Estimated by a model fitted to DFT

Task: estimate the ML-r2SCAN result for the +4 state of Mo(i) in ZnSe [F-43m] (zinc-blende).
Answer: diffusion barrier 1.4 eV

Q: What does ML-HSE06 give for a single Cl atom replacing O in the first coordination shell of the Mo_Ga substitutional defect in monoclinic Ga2O3 (remark: shallow levels aren't counted)?
A: The transition level above valence band (+2/+1) is 2.57 eV.